* KAcS2 (space group I4_1/amd): ML-r²SCAN and r²SCAN+rVV10 static ε_r 11.2
* Sc7ZrB24O48 (space group P1): ML-r²SCANh static ε_r 5.82